Please note that all values here are machine-learned estimates of the indicated method's results, not actual calculations or measurements. Some random noise has been added.

When a complex of Au in an interstitial position and Au in an interstitial position in beta-Ga$_{2}$O$_{3}$ is treated with estimated HSE06, the binding energy of the complex (positive means attraction) for neutral pair from neutral constituents is 0.35 eV.
Our estimated HSE06 estimate of the binding energy (positive if they attract) (between neutral defects) for H on S's site next to Nb on W's site in 2H-WS2 (P63/mmc) is about 0.69 eV.
The pairing energy (neutral defects, positive = bound) that estimated HSE06 assigns to the C-Sc pair (C_Sn–Sc_i) in tetragonal tin(II) oxide is 2.1 eV.
The table lists the estimated HSE06 binding energy of the complex for neutral defects (energy released on pairing) for a nickel-on-scandium substitution next to interstitial molybdenum in cubic Sc2O3 as about 2.4 eV.
In the estimated HSE06 description of vanadium at a site normally held by W in the first coordination shell of the V_W defect in 1L-WS₂, the neutral complex binding energy is about 0.20 eV.
The entry for an iron–vacancy defect pair (Fe_i–V_S) in zinc-blende ZnS (F-43m) records the estimated HSE06 binding energy of the complex (neutral defects, positive = bound) as 2.24 eV.
We consider a pair made of a Cu vacancy and a Mg-on-Cu substitution in cubic Cu2O (#224), for which the estimated HSE06 binding energy E_b (positive if bound) for neutral defects is 3.36 eV.
